Neural-network predictions for real and hypothetical materials:

crystal; functional; remark; unrelaxed work of separation [J/m^2]
MnRu on amorphous ZrO2; ML-r²SCAN; a learned potential made the glass; 2.24
amorphous HfO2 with an InBi metal gate, interfacial oxygen 4.5 nm⁻²; ML-r²SCAN; a learned potential made the glass; 2.42
amorphous ZrO2 with an OsIr metal gate; ML-r²SCAN; a learned potential made the glass; 2.24
Bi3Si on amorphous HfO2; ML-r²SCAN; a learned potential made the glass; 0.37
amorphous HfO2 with a crystalline NbAlN2 metal gate, interfacial oxygen 2 nm⁻²; ML-r²SCAN; a learned potential made the glass; 4.08
amorphous HfO2 with a CuOs metal gate; ML-r²SCAN; a learned potential made the glass; 1.58
amorphous ZrO2 with a Ca3Ag metal gate; ML-r²SCAN; a learned potential made the glass; 3.17
Al3Zr on amorphous Al2O3 with 4.5 O/nm² between them; ML-r²SCAN; a learned potential made the glass; 2.33
amorphous HfSiO4 with a Cd3Ti metal gate; ML-r²SCAN; a learned potential made the glass; 0.76
largely disordered Ni3Sr on amorphous HfO2 with 7 O/nm² between them; ML-r²SCAN; a learned potential made the glass; 3.09
amorphous SiO2 with a crystalline Ru3W metal gate; ML-r²SCAN; a learned potential made the glass; 1.08
amorphous ZrO2 with a crystalline Rh metal gate, interfacial oxygen 2 nm⁻²; ML-r²SCAN; a learned potential made the glass; 1.77
amorphous ZrO2 with a crystalline NbRe metal gate, interfacial oxygen 4.5 nm⁻²; ML-r²SCAN; a learned potential made the glass; 3.43
crystalline HfAlN2 on amorphous HfO2 with 7 O/nm² between them; ML-r²SCAN; a learned potential made the glass; 5.36
amorphous Al2O3 with a Ga3Ag metal gate, interfacial oxygen 2 nm⁻²; ML-r²SCAN; a learned potential made the glass; 1.57
amorphous Al2O3 with a crystalline HfAlN2 metal gate; ML-r²SCAN; a learned potential made the glass; 2.59
amorphous HfO2 with a HfGa metal gate; ML-r²SCAN; a learned potential made the glass; 2.48
amorphous ZrO2 with an Os3Pt metal gate; ML-r²SCAN; a learned potential made the glass; 2.03
HfY on amorphous HfO2 with 4.5 O/nm² between them; ML-r²SCAN; a learned potential made the glass; 3.75
amorphous Al2O3 with a largely disordered Ca metal gate, interfacial oxygen 2 nm⁻²; ML-r²SCAN; a learned potential made the glass; 3.14
crystalline Pt3Al on amorphous ZrO2 with 4.5 O/nm² between them; ML-r²SCAN; a learned potential made the glass; 3.18
WRu on amorphous Al2O3; ML-r²SCAN; a learned potential made the glass; 2.00
amorphous HfSiO4 with a LaRu metal gate; ML-r²SCAN; a learned potential made the glass; 1.96
amorphous Al2O3 with a largely disordered AlPt metal gate, interfacial oxygen 2 nm⁻²; ML-r²SCAN; a learned potential made the glass; 2.82
amorphous SiO2 with a Pd3Al metal gate; ML-r²SCAN; a learned potential made the glass; 0.37
amorphous Al2O3 with a Tc3Rh metal gate; ML-r²SCAN; a learned potential made the glass; 1.88
Os3Sc on amorphous HfO2; ML-r²SCAN; a learned potential made the glass; 3.53
largely disordered La3Ru on amorphous HfO2; ML-r²SCAN; a learned potential made the glass; 3.50
HfTi on amorphous Al2O3 with 7 O/nm² between them; ML-r²SCAN; a learned potential made the glass; 2.51
amorphous HfO2 with a crystalline W3Sc metal gate, interfacial oxygen 7 nm⁻²; ML-r²SCAN; a learned potential made the glass; 3.51
Au3Ba on amorphous Al2O3; ML-r²SCAN; a learned potential made the glass; 1.22
amorphous Al2O3 with a crystalline NbN metal gate; ML-r²SCAN; a learned potential made the glass; 1.59